Surrogate-model predictions

TiSi2(010) [Cmcm]/cubic Cu3Au(110) by ML-r2SCAN+rVV10 => work of separation 3.57 J/m²
P63/mmc Ho(0001) on P63mc GaN(0001)A by ML-r2SCAN+rVV10 (remark: this method failed a lab check: work of separation) => work of separation 3.96 J/m²
tetragonal Pt2Si(100)/perovskite Ti3AlN(110) by ML-r2SCAN+rVV10 => work of separation 4.71 J/m²
Pm-3m CoAl(110) on I4/mmm TiAl3(112) by ML-r2SCAN+rVV10 => work of separation 3.5 J/m²
cubic ZnTe(100)/rhombohedral TlBiS2(10-14) by ML-r2SCAN+rVV10 => work of separation 0.64 J/m²
hexagonal AlN(11-20)/orthorhombic RuAs2(010) by ML-r2SCAN+rVV10 => work of separation 1.57 J/m²
cubic PdCu3(110)/tetragonal CuGaS2(110) by ML-r2SCAN+rVV10 (remark: this method failed a lab check: work of separation) => work of separation 1.8 J/m²
antifluorite Rh2P(111)/trigonal CaZn2P2(0001) by ML-r2SCAN+rVV10 (remark: this method failed a lab check: work of separation) => work of separation 2.28 J/m²
tetragonal MoO2(101)/orthorhombic V6Si5(010) by ML-r2SCAN+rVV10 => work of separation 2.71 J/m²
orthorhombic SrZrO3(001)/cubic Cu3NbSe4(110) by ML-r2SCAN+rVV10 => work of separation 0.93 J/m²
cubic YSe(100)/hexagonal Mg(10-11) by ML-r2SCAN+rVV10 => work of separation 0.78 J/m²
cubic Na2S(111)/cubic GaAs(111)A by ML-r2SCAN+rVV10 => work of separation 0.52 J/m²